Neural-network predictions for real and hypothetical materials (not first-principles results):

| Crystal | Theory | Remark | Conduction band offset E_c(second layer) − E_c(first layer) [eV] |
|---|---|---|---|
| interface of GaSb with Zn0.375Mg0.625Se (substrate: InP(110)) | ML-HSE06 with spin–orbit coupling | this method failed a lab check | -0.02 |
| interface of Ge with Si0.46875Ge0.53125 (substrate: Si0.25Ge0.75(110)) | ML-HSE06 with spin–orbit coupling | this method failed a lab check | -0.11 |
| interface of ZnSe with InP (substrate: In0.3125Ga0.6875Sb(001)) | ML-HSE06 with spin–orbit coupling | this method failed a lab check | -0.15 |
| interface of GaAs0.4375Sb0.5625 with InP0.75Sb0.25 (substrate: InP(001)) | ML-HSE06 with spin–orbit coupling | this method failed a lab check | -0.27 |
| interface of Si0.90625Ge0.09375 with Si0.9375Sn0.0625 (substrate: Si0.75Ge0.25(001)) | ML-HSE06 with spin–orbit coupling | this method failed a lab check | 0.05 |
| interface of In0.6875Al0.3125As with Ge (substrate: Ge(110)) | ML-HSE06 with spin–orbit coupling | this method failed a lab check | 0.14 |
| interface of AlAs with In0.1875Al0.8125As0.5625Sb0.4375 (substrate: GaSb(001)) | ML-HSE06 with spin–orbit coupling | this method failed a lab check | 0.38 |
| interface of Hg0.4375Cd0.5625S with In0.875Ga0.125P (substrate: In0.625Al0.375P(001)) | ML-HSE06 with spin–orbit coupling | this method failed a lab check | 0.77 |